# Output of a DFT surrogate for possibly hypothetical materials (not simulated directly)

| Formula | Functional | Remark | E_c(second layer) - E_c(first layer) [eV] |
|---|---|---|---|
| InGaAs (18.75% In)–In0.0625Ga0.9375As0.8125P0.1875 heterointerface on GaSb(001) | ML-HSE06+SOC | this method failed a lab check | 0.14 |
| MgSSe (81.25% Se)–InAlP (68.75% In) heterointerface on In0.5Al0.5As(001) | ML-HSE06+SOC | this method failed a lab check | -0.32 |
| ZnSSe (81.25% Se)–ZnSeTe (6.25% Te) heterointerface on ZnSe(001) | ML-HSE06+SOC | this method failed a lab check | -0.01 |
| In0.1875Al0.125Ga0.6875As0.625P0.375–GaAsP (12.5% P) heterointerface on InP(001) | ML-HSE06+SOC | this method failed a lab check | -0.12 |
| InGaAs (75% In)–In0.8125Al0.1875As0.8125P0.1875 heterointerface on GaAs(110) | ML-HSE06+SOC | this method failed a lab check | 0.24 |
| Si0.6875Ge0.3125/ZnSe0.8125Te0.1875 on Si0.5Ge0.5(001) | ML-HSE06+SOC | this method failed a lab check | 0.32 |
| Si–SiGe (93.75% Ge) heterointerface on ZnSe(110) | ML-HSE06+SOC | this method failed a lab check | 0.44 |
| AlAsP (75% P)–Al0.625Ga0.375As0.4375Sb0.5625 heterointerface on GaSb(001) | ML-HSE06+SOC | this method failed a lab check | 0.67 |